Estimates, from a fitted model

Columns: ML-estimated formation enthalpy [eV/atom]; ML-estimated highest phonon frequency ω_max [cm⁻¹]; ML-estimated thermal conductivity [W/m·K]; ML-estimated volume per atom [Å³]
Si2Pd15: -0.28, 279, 32.7, 14.5
Ni2PHO5: -1.79, 2490, 4.52, 10.0
Rb<sub>3</sub>In<sub>2</sub>Fe<sub>5</sub>F<sub>24</sub>: -2.69, 663, 1.98, 15.0
Ti<sub>4</sub>Co<sub>11</sub> (space group P-1): -0.27, 288, 29.0, 11.8
TlCu<sub>2</sub>: 0.13, 197, 52, 16.0
IrI2O: -0.39, 590, 2.84, 25
Sr<sub>2</sub>Rh: -0.20, 158, 19.8, 32
RbZrS<sub>2</sub>: -1.81, 337, 12.1, 24
Sc3Si: -0.62, 311, 3.90, 21
TaGa<sub>3</sub>F<sub>14</sub>: -3.03, 727, 2.42, 12.5
Al<sub>2</sub>Cu<sub>3</sub>O<sub>6</sub>: -2.03, 734, 6.1, 9.7
Ca<sub>9</sub>Sn<sub>3</sub>N<sub>2</sub> (space group P-3m1): -0.88, 342, 2.69, 26
Bi2Te2O9: -1.23, 799, 2.73, 13.2
Pd<sub>0.85</sub>Pt<sub>0.15</sub>Cl<sub>2</sub>: -0.62, 386, 2.92, 23
MoPd: -0.07, 230, 43.7, 14.9
NaCu3Sn3F19: -2.42, 663, 2.10, 13.5